# Estimates from a network trained on simulations for possibly hypothetical materials (not first-principles results)

ML-DD-RSH-CAM run on Ca₄MgN₆Si₂ (#70), nitrogen-site carbon (C_N) (remark: further charges may be stable) finished: transition level above valence band (0/-1) = 1.69 eV
ML-r2SCAN with HSE06 band edges run on CsFO₃W (#2), oxygen self-interstitial (Oᵢ) (remark: further charges may be stable) finished: transition level above valence band (0/-1) = 2.97 eV
ML-r2SCAN with HSE06 band edges run on Ca7Hf(BO3)6 (R-3), interstitial O (remark: further charges may be stable) finished: transition level above valence band (0/-1) = 2.37 eV
ML-r2SCAN with HSE06 band edges run on Ca5Si2N6 (C2/m), C on N's site (remark: further charges may be stable) finished: transition level above valence band (0/-1) = 1.42 eV
ML-r2SCAN with HSE06 band edges run on Na2SiS3 (Cc), S vacancy (remark: further charges may be stable) finished: transition level above valence band (0/-1) = 3.73 eV
ML-HSE06 run on lithium gallium chromium oxide (LiGaCr₂O₈) (#12), chromium-on-gallium antisite defect (Cr_Ga) (remark: further charges may be stable) finished: transition level above valence band (0/-1) = 3.43 eV
ML-r2SCAN with HSE06 band edges run on scandium orthoborate (#167), oxygen-site nitrogen (N_O) (remark: further charges may be stable) finished: transition level above valence band (0/-1) = 2.87 eV
ML-r2SCAN+rVV10 with HSE06 band edges run on yttrium magnesium phosphide (Y₂Mg₃P₄) (#187), phosphorus self-interstitial (Pᵢ) (remark: further charges may be stable) finished: transition level above valence band (0/-1) = 0.54 eV